About these data: all values are estimated by a machine-learned model of the named method and are neither calculated nor measured. Some random noise has been added.

We report the ML-predicted r²SCAN segregation energy (minimum dopant energy over interface sites minus its energy within the semiconductor) for one Au atom in an interstitial position where V (bcc) meets Ge (110) (remark: an idealized interface) as about -2.2 eV.
The ML-predicted r²SCAN number for the relaxed interfacial work of separation of Ag (111) on Ti-terminated Mn5Si3-structured Ti5Si3 (0001) with a sheet density of 4.2e14 P atoms per cm² trapped beneath the film (remark: not checked against measurements) is 1.43 J/m².
Entry for the defect in diamond-cubic Ge made by adding a single Cr interstitial to the vacancy-dopant cluster In4V: ML-predicted HSE06 sequential binding energy (energy with which the preformed neutral cluster holds one further neutral interstitial) = 1.6 eV.
Within the ML-predicted HSE06 approximation, the binding energy (positive if they attract) (between neutral defects) for a Cd–F defect pair (Cd_{Ge}–F_{i}) in diamond-cubic Ge (Fd-3m) takes the value about 1.25 eV.
ML-predicted HSE06 puts the interstitial binding energy (relative to the existing neutral cluster and a distant neutral interstitial, positive if bound) for an interstitial Zn atom added to a cluster of one P substituted next to a vacancy in diamond-cubic Ge (Fd-3m) at 5.04 eV.
System: Ga on Si's site next to interstitial C in zinc-blende SiGe (F-43m, an ordered alloy); functional: ML-predicted HSE06; E_bind (energy released on pairing) for neutral defects: 1.21 eV.
At the ML-predicted HSE06 level, the total neutral-cluster binding energy for the BeMgV complex in diamond-cubic Ge (Fd-3m) is 2.53 eV.
Property: segregation energy (negative when the best interface site is more stable than a site inside the semiconductor); system: the Cr interstitial in the interfacial region of PdGe (MnP type)/Si (001) (remark: an idealized interface); ML-predicted r²SCAN value: about -1.6 eV.
ML-predicted r²SCAN puts the interface segregation energy (lowest-energy interface site minus semiconductor bulk site) for an extra N atom between lattice sites located at the Si (110)/Ta (bcc) boundary (remark: an idealized interface) at about -2.4 eV.
For a pair made of a Mo substitutional and a B interstitial in diamond cubic Si (Fd3̄m, no. 227), we find the ML-predicted HSE06 binding energy for neutral defects (positive if bound) to be 2.68 eV.
The work of separation obtained with ML-predicted r²SCAN+rVV10 for Ag (111) on ζ-Fe2N-structured W2C (101) with Cl impurities at 1.1e15 cm⁻² between them (remark: this method has passed no lab check, and failed one on pairs that react) is 0.7 J/m².
Next is the defect in Si-I made by adding one Nb atom in an interstitial position to the Ga4V complex, where ML-predicted HSE06 puts the neutral-interstitial binding energy at 1.60 eV.
The binding energy (> 0 is attractive) for neutral defects obtained with ML-predicted HSE06 for O on As's site next to interstitial Cu in zinc-blende AlAs (F-43m) is 0.62 eV.
Based on ML-predicted r²SCAN+rVV10, the relaxed work of adhesion for Nb (110) in contact with ZrO2 (100) (polar orthorhombic hafnia type) across an interface containing N impurities at 3.9e14 cm⁻² (remark: this method failed a lab check: a work of adhesion's change between two substrates) is estimated at 2.23 J/m².
For the H–Si complex (HAs–SiIn) in CuAu-I ordered In0.5Ga0.5As (P-4m2, atomically ordered alloy), we find the ML-predicted HSE06 binding energy (positive if they attract) (between neutral defects) to be 0.65 eV.
